# Properties predicted by machine learning for materials that may not exist

Within ML-r2SCAN+rVV10, Cmcm Y3Ge4(001) on Pbam Y4C5(110), fit 2 (remark: this method failed a lab check) is found to have an interfacial work of separation of 1.7 J/m2.

B3 AlSb (110) covered by matlockite-type CaHBr (001) was studied in ML-r2SCAN+rVV10 (remark: this method failed a lab check), where its interfacial work of separation equals 0.2 J/m2.

cubic TiC (100) covered by trigonal PtSe2 (0001) was studied in ML-r2SCAN+rVV10 (remark: this method failed a lab check), where its interfacial work of separation equals 0.6 J/m2.

Within ML-r2SCAN+rVV10, tetragonal BaTiO3 (100) covered by bct In (110), lattice match 3 (remark: this method failed a lab check) is found to have an interfacial work of separation of 0.8 J/m2.

cubic BeS (110) covered by cubic RbI (110) was studied in ML-r2SCAN+rVV10 (remark: this method failed a lab check), where its interfacial work of separation equals 0.2 J/m2.

Within ML-r2SCAN+rVV10, Fm-3m K2Pt(110) on F-43m ZnS(111)B, fit 4 (remark: this method failed a lab check) is found to have an interfacial work of separation of 1.1 J/m2.

Within ML-r2SCAN+rVV10, kesterite-type Cu2ZnSnS4 (100) covered by NaCl-type LiI (100) (remark: this method failed a lab check) is found to have an interfacial work of separation of 0.2 J/m2.

Within ML-r2SCAN+rVV10, hexagonal ZrNi3 (10-10) covered by cubic MgS (100) (remark: this method failed a lab check) is found to have an interfacial work of separation of 1.8 J/m2.

body-centered cubic W (110) covered by tetragonal Co2B (101), lattice match 2 was studied in ML-r2SCAN+rVV10 (remark: this method failed a lab check), where its interfacial work of separation equals 5.5 J/m2.

Immm LiC(101) on I41/a SrAu2O4(110) was studied in ML-r2SCAN+rVV10 (remark: this method failed a lab check), where its interfacial work of separation equals 1.8 J/m2.

chalcopyrite AgInTe2 (001) covered by cubic CaO (100) was studied in ML-r2SCAN+rVV10 (remark: this method failed a lab check), where its interfacial work of separation equals 0.3 J/m2.

Within ML-r2SCAN+rVV10, tetragonal Ca4As2O (001) covered by tetragonal Ba2ZnN2 (101) (remark: this method failed a lab check) is found to have an interfacial work of separation of 1.0 J/m2.

Pmn21 AgCu2PS4(110) on P42/mnm SnO2(110) was studied in ML-r2SCAN+rVV10 (remark: this method failed a lab check), where its interfacial work of separation equals 0.6 J/m2.

Within ML-r2SCAN+rVV10, tetragonal ZnSnAs2 (110) covered by hexagonal SrP (10-10) (remark: this method failed a lab check) is found to have an interfacial work of separation of 1.2 J/m2.

Within ML-r2SCAN+rVV10, Fd-3m LaRh2(100) on P42/mnm SnO2(110) (remark: this method failed a lab check) is found to have an interfacial work of separation of 2.6 J/m2.

Within ML-r2SCAN+rVV10, Fm-3m ZrC(100) on I4/mcm Zr2Si(101) (remark: this method failed a lab check) is found to have an interfacial work of separation of 2.6 J/m2.